Machine-learning estimates for possibly hypothetical materials (not first-principles results):

monolayer InSe on HfN(100) / ML-r2SCAN+rVV10 / work of separation without relaxation 2.2 J/m²
1L-h-BN in contact with Ti2CCl2 / ML-r2SCAN+rVV10 / work of separation without relaxation 0.3 J/m²
1L-BiOBr in contact with As(0001) / ML-r2SCAN+rVV10 / work of separation without relaxation 0.2 J/m²
1L-Bi2Te3 in contact with V(110) / ML-r2SCAN+rVV10 / work of separation without relaxation 3.9 J/m²
1L-Bi2Se3 in contact with Al(110) / ML-r2SCAN+rVV10 / work of separation without relaxation 1.1 J/m²
monolayer MoS2 on Ti2CCl2 / ML-r2SCAN+rVV10 / work of separation without relaxation 0.3 J/m²
monolayer GeSe on Pt3Sn(111) / ML-r2SCAN+rVV10 / work of separation without relaxation 1.7 J/m²
1L-WS2 in contact with Cu(110) / ML-r2SCAN+rVV10 / work of separation without relaxation 1.0 J/m²
1L-WS2 in contact with Mg(10-10) / ML-r2SCAN+rVV10 / work of separation without relaxation 0.5 J/m²
1L-MoSSe (S side down) in contact with Pb(100) / ML-r2SCAN+rVV10 / work of separation without relaxation 0.4 J/m²
1L-GeS in contact with NbS2 / ML-r2SCAN+rVV10 / work of separation without relaxation 0.4 J/m²
1L-ZrSe2 in contact with Ag(100) / ML-r2SCAN+rVV10 / work of separation without relaxation 0.9 J/m²
1L-Bi2Se3 in contact with Ru(0001) / ML-r2SCAN+rVV10 / work of separation without relaxation 2.1 J/m²
1L-PtS2 in contact with Td-MoTe2 / ML-r2SCAN+rVV10 / work of separation without relaxation 0.3 J/m²
1L-ZrSe3 in contact with Rh(111) / ML-r2SCAN+rVV10 / work of separation without relaxation 2.2 J/m²
1L-SnS2 in contact with VSe2 / ML-r2SCAN+rVV10 / work of separation without relaxation 0.2 J/m²
monolayer TiS3 on Au(111) / ML-r2SCAN+rVV10 / work of separation without relaxation 0.6 J/m²
1L-BiOI in contact with TiTe2 / ML-r2SCAN+rVV10 / work of separation without relaxation 0.2 J/m²
1L-HfSe2 in contact with IrTe2 / ML-r2SCAN+rVV10 / work of separation without relaxation 0.3 J/m²
monolayer SnS2 on Cu(111) / ML-r2SCAN+rVV10 / work of separation without relaxation 2.0 J/m²
1L-PdSe2 in contact with Cu(111) / ML-r2SCAN+rVV10 / work of separation without relaxation 1.9 J/m²
1L-InSe in contact with PdBi2 / ML-r2SCAN+rVV10 / work of separation without relaxation 0.3 J/m²
1L-InSe in contact with Cd(0001) / ML-r2SCAN+rVV10 / work of separation without relaxation 0.4 J/m²
1L-GaTe in contact with Ni(111) / ML-r2SCAN+rVV10 / work of separation without relaxation 1.1 J/m²